Estimated by a model fitted to DFT

{"formula": "cubic CaF2 (111) on a tetragonal Ag2BaGeS4 (100) substrate", "xc": "surrogate r²SCAN+rVV10", "W_sep [J/m2]": 0.46}
{"formula": "face-centered cubic Ni (100) on an orthorhombic Mg2SiO4 (010) substrate", "xc": "surrogate r²SCAN+rVV10", "remark": "this method failed a lab check: work of separation", "W_sep [J/m2]": 1.36}
{"formula": "face-centered cubic Au (100) on a rhombohedral NaInSe2 (01-12) substrate", "xc": "surrogate r²SCAN+rVV10", "remark": "this method failed a lab check: work of separation", "W_sep [J/m2]": 0.92}
{"formula": "B1 NaI (110) on a cubic GaN (110) substrate", "xc": "surrogate r²SCAN+rVV10", "W_sep [J/m2]": 0.67}
{"formula": "Pm-3m ThRh3(100) on P63/mmc Mg(10-11)", "xc": "surrogate r²SCAN+rVV10", "W_sep [J/m2]": 3.7}
{"formula": "orthorhombic Ag2SO4 (001) on a cubic ZnGa2O4 (111) substrate", "xc": "surrogate r²SCAN+rVV10", "W_sep [J/m2]": 1.59}
{"formula": "hexagonal LaGa2 (10-12) on a hexagonal Mg (10-10) substrate", "xc": "surrogate r²SCAN+rVV10", "W_sep [J/m2]": 1.54}
{"formula": "tetragonal TiGa3 (112) on a body-centered cubic Nb (110) substrate", "xc": "surrogate r²SCAN+rVV10", "W_sep [J/m2]": 3.69}
{"formula": "orthorhombic PdGe (101) on a cotunnite-type BaH2 (001) substrate", "xc": "surrogate r²SCAN+rVV10", "remark": "this method failed a lab check: work of separation", "W_sep [J/m2]": 1.08}
{"formula": "Pm-3m TmTl(110) on R-3c LaCuO3(11-20)", "xc": "surrogate r²SCAN+rVV10", "W_sep [J/m2]": 4.44}
{"formula": "Fm-3m Co2FeAl(110) on Pm-3m AuZn(110)", "xc": "surrogate r²SCAN+rVV10", "W_sep [J/m2]": 3.08}
{"formula": "half-Heusler LiAlGe (110) on an orthorhombic CaZrO3 (001) substrate", "xc": "surrogate r²SCAN+rVV10", "W_sep [J/m2]": 1.75}
{"formula": "cubic VH2 (111) on a cubic SrCl2 (111) substrate", "xc": "surrogate r²SCAN+rVV10", "remark": "this method failed a lab check: work of separation", "W_sep [J/m2]": 0.29}
{"formula": "Pbam Ru5Si3(100) on I4/mmm Gd2BiO2(001)", "xc": "surrogate r²SCAN+rVV10", "W_sep [J/m2]": 3.24}
{"formula": "cubic YIr2 (111) on a bct In (001) substrate", "xc": "surrogate r²SCAN+rVV10", "W_sep [J/m2]": 2.91}
{"formula": "413 MAX phase AlTi4N3 (0001) on a cubic Co2MnSi (111) substrate", "xc": "surrogate r²SCAN+rVV10", "W_sep [J/m2]": 4.92}
{"formula": "cubic GaN (100) on a cubic LiBr (100) substrate", "xc": "surrogate r²SCAN+rVV10", "W_sep [J/m2]": 0.94}
{"formula": "rhombohedral RbTmS2 (0001) on a monoclinic Y2Si2O7 (110) substrate", "xc": "surrogate r²SCAN+rVV10", "W_sep [J/m2]": 0.26}
{"formula": "monoclinic ZrTe3 (001) on a cubic Rb2PtCl6 (110) substrate", "xc": "surrogate r²SCAN+rVV10", "remark": "this method failed a lab check: work of separation", "W_sep [J/m2]": 0.18}
{"formula": "α-Al (100) on a Cu3Au-type HfIr3 (100) substrate", "xc": "surrogate r²SCAN+rVV10", "W_sep [J/m2]": 6.78}
{"formula": "cubic V3Ge (110) on a spinel Ag2MoO4 (110) substrate", "xc": "surrogate r²SCAN+rVV10", "remark": "this method failed a lab check: work of separation", "W_sep [J/m2]": 3.63}
{"formula": "Fm-3m Co(111) on F-43m GaP(111)B", "xc": "surrogate r²SCAN+rVV10", "remark": "this method failed a lab check: work of separation", "W_sep [J/m2]": 2.91}
{"formula": "Pmc21 AlGaN2(100) [wurtzite (11-20)] on Aem2 Bi2TeO5(100)", "xc": "surrogate r²SCAN+rVV10", "W_sep [J/m2]": 1.12}
{"formula": "I4/m Ti5Te4(100) on F-43m ErNiSb(110)", "xc": "surrogate r²SCAN+rVV10", "remark": "this method failed a lab check: work of separation", "W_sep [J/m2]": 1.05}
{"formula": "cubic V3Si (110) on a B1 NaI (110) substrate", "xc": "surrogate r²SCAN+rVV10", "remark": "this method failed a lab check: work of separation", "W_sep [J/m2]": 1.01}
{"formula": "cubic BaO (100) on a tetragonal BaSrTi2O6 (110) [perovskite (100)] substrate", "xc": "surrogate r²SCAN+rVV10", "W_sep [J/m2]": 3.03}
{"formula": "interface between Os (0001) and baddeleyite-type HfO2 (001)", "xc": "surrogate r²SCAN+rVV10", "remark": "this method failed a lab check: a work of adhesion's change between two substrates", "W_sep [J/m2]": 1.57}
{"formula": "orthorhombic Ti3B4 (001) on a FeSi-type PdGa (100) substrate", "xc": "surrogate r²SCAN+rVV10", "W_sep [J/m2]": 3.02}
{"formula": "monoclinic NbSb2 (10-1) on a hexagonal WS2 (0001) substrate", "xc": "surrogate r²SCAN+rVV10", "remark": "this method failed a lab check: work of separation", "W_sep [J/m2]": 0.29}
{"formula": "tetragonal TaRu (110) on a tetragonal FePt (101) substrate", "xc": "surrogate r²SCAN+rVV10", "W_sep [J/m2]": 4.56}
{"formula": "hexagonal Mg (0001) on a rhombohedral NaN3 (01-12) substrate", "xc": "surrogate r²SCAN+rVV10", "remark": "this method failed a lab check: work of separation", "W_sep [J/m2]": 0.39}
{"formula": "face-centered cubic Pt (111) on a fcc Cu (110) substrate", "xc": "surrogate r²SCAN+rVV10", "W_sep [J/m2]": 4.04}